monoclinic Ba₃P₁₄(010) with a cubic PbS(111) overlayer was studied in ML-r2SCAN+rVV10 (remark: this method failed a lab check), where its work of separation equals 0.3 J/m2.
The (111) surface of Sr2NdCu2NbO8 (space group I4/mcm) was studied in ML-r²SCAN (remark: 4f levels left out), where its ionisation energy equals 5.0 eV.
Within ML-r²SCAN, Mg2 N2 Zn1 (space group Ibca) is found to have an ε_elec from r2SCAN of 5.7.
the LaAl₀.₅Sc₀.₅O₃/BaSn₀.₂₅Ti₀.₇₅O₃ interface, strained to LaSc₀.₇₅In₀.₂₅O₃ (001) was studied in an ML model of a dielectric-dependent hybrid + SOC (remark: this method failed a lab check), where its conduction band step from the first layer to the second layer equals -2.7 eV.
the largely disordered Hf₃Pd–amorphous ZrO₂ interface was studied in ML-r²SCAN (remark: a learned potential made the glass; this method failed a lab check), where its Φ_m,eff equals 3.6 eV.
Within ML-r2SCAN, quasi-harmonic to first order, LiTi2N3 (space group Immm) is found to have an average linear CTE at 300 K (r2SCAN) of 14 ppm/°C.
Within ML-r²SCAN, Ag3 P2 S8 Y1 (space group C2/c) is found to have an E_f of -0.7 eV atom⁻¹.
Within ML-r2SCAN+U, B1 Ge1 Mn1 O5 (space group Cmme) is found to have a m_h* of 2.8 mₑ.
Within ML-r2SCAN+rVV10, Cl6 H1 Np1 (space group C2/m) is found to have a m_h* of 7 mₑ.
Oᵢ in Nb1 O5 Sb1 (space group P4/n) (growth conditions giving the lowest defect formation energy) was studied in ML-r2SCAN with HSE06 band edges (remark: further charges may be stable), where its formation energy (E_F = E_g/2) equals 2.4 eV.
Within ML-r²SCAN, Fe4 Ge2 Si2 Th1 Zr1 (space group I4/mmm) is found to have a plasma frequency of 2.6 eV.
N_Se in Al1 Ba2 Se3 (space group R3̄c) was studied in ML-r2SCAN+rVV10 with HSE06 band edges (remark: further charges may be stable), where its transition level ε(0/1-) measured from the VBM equals 1.0 eV.
Si–Al–Y–O–N glass (23.1 at.% Si, 10.8 at.% Al, 2.2 at.% Y, 60 at.% O and 3.8 at.% N) was studied in an ML model of a learned potential, where its ρ_mass equals 2.6 g/cc.
Within ML-r2SCAN+rVV10, Sr2PtLa2 (space group C2/m) is found to have an E_f of -0.5 eV atom⁻¹.
Ca2 Rb1 S8 Tl2 Y3 (space group C2/m) (temperature: 300) was studied in ML-r²SCAN, where its average LTC at 300 K excluding isotope scattering, from r2SCAN Boltzmann transport calculations equals 1.6 W/m-K.
Within ML-r2SCAN+rVV10 with HSE06 band edges, ML h-BN supported on Mg(0001) (remark: this method failed a lab check) is found to have an n-type SBH of 2.5 eV.
the tetragonal ThOTe(001)/cubic BaZrO₃(110) heterojunction was studied in ML-r2SCAN+rVV10 with HSE06 band edges, where its valence band step from the substrate to the film equals 1.8 eV.
GaN covered by amorphous ScTe₀.₉₁N₀.₃₉ was studied in ML-r2SCAN with hybrid band edges (remark: a learned potential made the glass; this method failed a lab check), where its conduction band step from the semiconductor to the insulator equals 0.8 eV.
Within ML-r²SCAN, Ba2 Ge1 P2 (space group P2₁/c) is found to have an elastic shear modulus of 25 GPa.
Within ML-r2SCAN+rVV10, C₈H₉Cl₂TaO₄ (space group P1̄) is found to have a m_h* of 8 mₑ.
Within ML-HSE06 on a learned potential's paths, interstitial Mg (Mgᵢ) diffusion in magnesium tetraphosphide (space group P2₁/c) (ion charge: 2, path: the easiest) is found to have a migration energy ΔE_m of 0.6 eV.
IrO₂/ZnS(110) was studied in ML-r2SCAN with HSE06 band edges (remark: this method failed a lab check), where its n-type SBH equals 2.2 eV.
Ge1 Rh1 V1 (space group P4/nmm) was studied in ML-r²SCAN (remark: without LO-TO splitting), where its highest Γ-point phonon frequency equals 294 cm-1.
Within ML-r2SCAN with HSE06 band edges, HfB₂/F-terminated diamond(100) (remark: this method failed a lab check) is found to have an n-type SBH of 1.0 eV.